Estimates, from a fitted model

# ML-estimated Debye temperature θ_D [K]; ML-estimated highest zone-center phonon frequency [cm⁻¹]; ML-estimated volume per atom [Å³]; ML-estimated enthalpy of formation from the elements [eV per atom]
Zr₂AlN₀.₈O₀.₂ (P6₃/mmc) 504 545 16.00 -1.3
GaV₄Al 488 386 14.16 -0.23
ScPd2Sn0.5Pb0.5 234 212 17.58 -0.8
Mo₀.₃₈Re₀.₆₂ 375 226 15.00 0.01
Co₃Ge₂Se₆ 231 311 19.76 -0.37
Ti₀.₆₃Nb₀.₃₇Se₂ (P3̄m1) 227 315 21.7 -1.1
W₀.₈₅Co₀.₁₅Si₄.₂ 610 454 14.11 -0.19
Zr2Fe4Si5 567 460 13.48 -0.65
Fe₂ZnSrO₅ (Immm) 452 699 11.85 -2.1
ReTaB 433 567 12.36 -0.57
RuSi₂ 600 488 13.81 -0.50
La₂N₃ 325 906 16.70 -1.3
Fe₄LuP₂ 362 397 13.15 -0.68
Al₄YbB 412 530 16.95 -0.32
La₀.₉Y₀.₁Cu₀.₄Te₂ 213 182 29.7 -1.4
CoTiAs 482 328 13.64 -0.8
Ru0.71V0.29 442 257 13.58 -0.12
Mo₁.₃Re₃.₇P₃ 370 475 13.79 -0.36
SmF₁₃ 182 959 15.77 -1.2
CeGePt₃ 213 242 18.47 -1.0
As₃CsSr₄ 177 169 35.7 -1.1
PdSB 353 937 13.77 -0.37
NbNi2Co2 (I4/mmm) 423 290 12.16 -0.19
MgNi2As2 299 294 15.12 -0.43